These calculated values have been blurred a little, so none is exact.

The value we adopt for the approximate r²SCAN+rVV10 with HSE06 band edges Schottky barrier height for electrons of a TaN(100) [Fm-3m] contact on Zr2N2S(0001) [P6_3/mmc] (remark: this method failed a lab check: a barrier's change between two metals on one substrate) is about -0.37 eV.
Checked the approximate r²SCAN with hybrid band edges conduction band offset (barrier for electrons) for amorphous Ti0.9Zr0.1O1.71N0.19 on SiGe (remark: a learned potential made the glass; this method failed its lab check) and got about 0.07 eV.
Approximate r²SCAN+rVV10 with HSE06 band edges predicts the Schottky barrier height for electrons for ML WSSe (Se side down)/Ag(110) (remark: this method failed a lab check: a barrier's change between two contacts, against spectra) to be about 0.48 eV.
In the case of an AuSn(10-10) [P6_3/mmc] contact on VFeSb(100) [F-43m] (remark: this method failed a lab check: a barrier's change between two metals on one substrate), the Schottky barrier height for electrons from approximate r²SCAN+rVV10 with HSE06 band edges is about 0.72 eV.
Checked the approximate r²SCAN+rVV10 with HSE06 band edges Schottky barrier height for electrons for ML TiS3/CoSi2(111) (remark: this method failed a lab check: a barrier's change between two contacts, against spectra) and got about 0.18 eV.
When thortveitite-structured Y2Si2O7(110) with a CuZn(110) overlayer is treated with approximate r²SCAN+rVV10 with HSE06 band edges, the Schottky barrier height for electrons is about 2.4 eV.
We report the approximate r²SCAN+rVV10 with HSE06 band edges Schottky barrier height for electrons for a CrB(010) [Cmcm] contact on SiC(100) [F-43m] (remark: this method failed a lab check: a barrier's change between two metals on one substrate) as 0.4 eV.
With the approximate r²SCAN+rVV10 with HSE06 band edges functional, the Schottky barrier height for electrons for an As(0001) [R-3m] contact on Ca2Sn(101) [Pnma] (remark: this method failed a lab check: a barrier's change between two metals on one substrate) works out to 0.4 eV.
